# Values estimated by a neural network (not first-principles results)

Within ML-r2SCAN+U and HSE06, U(PO₄)F (space group P6₃/m, hexagonal) is found to have a position of the strongest infrared absorption band of 1027 cm-1.

Within ML-r2SCAN, RuSb₃ (space group P1̄, triclinic) is found to have a position of the strongest infrared absorption band of 195 cm-1.

In₅O₉ (space group P1, triclinic) was studied in ML-r2SCAN+U and HSE06, where its position of the strongest infrared absorption band equals 362 cm-1.

AlSnO(BO3) (space group Pnma) was studied in ML-r2SCAN, where its position of the strongest infrared absorption band equals 1287 cm-1.

Within ML-r2SCAN, CaLa₂SnO₆ (space group R3̄, rhombohedral) is found to have a position of the strongest infrared absorption band of 358 cm-1.

Sr₃Zn₂O₅ (space group C2, monoclinic) was studied in ML-r2SCAN, where its position of the strongest infrared absorption band equals 298 cm-1.

Within ML-r2SCAN+rVV10 and r2SCAN, C₁₂H₁₂F₄O₈Cu (space group P1̄, triclinic) is found to have a position of the strongest infrared absorption band of 2759 cm-1.

Within ML-r2SCAN+rVV10 and r2SCAN, Mo₂BrCl₇O₂ (space group I4, tetragonal) is found to have a position of the strongest infrared absorption band of 891 cm-1.

ZnInGaTe₂S₂ (space group P1, triclinic) was studied in ML-r2SCAN, where its position of the strongest infrared absorption band equals 294 cm-1.

Within ML-r2SCAN+U and HSE06, Bi₃Fe₅O₁₂ (space group Pmn2₁, orthorhombic) is found to have a position of the strongest infrared absorption band of 355 cm-1.

Within ML-r2SCAN and HSE06, CrRuF₆ (space group R3̄, rhombohedral) is found to have a position of the strongest infrared absorption band of 535 cm-1.

Within ML-r2SCAN, Ba₂Sb₂O₇ (space group Imma, orthorhombic) is found to have a position of the strongest infrared absorption band of 420 cm-1.